Estimates, from a fitted model

# ML-estimated band gap [eV]; ML-estimated formation energy [eV/atom]; ML-estimated melting point T_m [K]; ML-estimated mean atomic volume [Å³]; ML-estimated polycrystalline bulk modulus [GPa]
LiSb₃Se₆Sr: 1.1 -0.75 950 26.7 34.4
Nb2Tl4Se0.08S10.92: 1.8 -0.56 890 25.6 22.6
Cu₆O₁₂Sb₄Zn₃: 2.2 -1.18 1100 14.01 61
Cs1.8Rb0.2LiHoCl6: 7.4 -2.48 1000 29.2 21.6
Ba₀.₅Mg₀.₅O: 5.0 -2.96 1900 16.05 92
K₀.₆Ag₁.₄SbO₃: 2.4 -1.17 1100 15.38 67
Hg₄NaP₅Y₂: 0.78 -0.58 1100 22.2 58
Cu3NbS3.88Se0.12: 2.6 -0.71 1400 20.4 43.3
PbZr₀.₃₅Ti₀.₆₅O₃: 3.7 -2.58 1400 13.36 84
MnN₂O₂S₂ (No. 12): 2.7 -0.55 690 15.84 26.7
Mo₀.₈W₀.₂S₂: 2.0 -0.96 1500 17.68 54
Tb0.97Sm0.03ScO3: 5.6 -3.92 2400 12.46 178
Ga₄GeS₉Sr: 3.2 -1.08 1300 22.2 43.9
Cd0.55Ga0.6Sb0.45S0.4: 0.75 -0.40 990 25.6 53
Tm₀.₈Y₀.₂V₂BiO₈: 2.7 -2.55 1500 13.59 114
Br₃EuRb: 3.0 -2.26 960 38.2 18.0
Cu₀.₁₅Bi₁.₉₆Sb₀.₀₄Se₃ (No. 166): 0.61 -0.31 960 28.1 40.7
Cd0.01Hg0.99O: 2.2 -0.47 840 16.10 45.2
NSbTe: 0.72 0.18 860 23.2 39.0
Ag3CdB5S10: 2.6 -0.45 1000 18.52 43.9
Ca₂MnNbO₆: 1.5 -2.97 2100 11.75 156
Zn₀.₈₃Hg₀.₁₇Te: 1.4 -0.51 1300 28.9 48.0
DySe₂Tl: 1.5 -1.51 1600 28.5 42.3
Al₁.₆₄Ga₀.₃₆O₃: 7.7 -3.26 2100 9.04 226
Tl₁.₄ZnCu₀.₆GeSe₄: 1.5 -0.48 910 25.8 32.0
LiMnS₆Sb₃: 1.3 -0.59 910 22.6 34.3
GeMg₂P₄Sn (No. 82): 2.0 -0.41 1200 23.2 67
BeF₆Hf: 10.2 -3.86 1300 14.27 64
AlV₀.₈₅Mo₀.₁₅Fe₂: 0.07 -0.29 1800 12.00 205
Ga2S2.8Te0.2: 2.9 -0.96 1300 22.8 41.3
Bi₂Se₀.₈S₂.₂: 0.9 -0.31 1000 26.0 39.0
As₂Cl₃O₉Tb₅: 4.1 -3.02 1600 16.22 84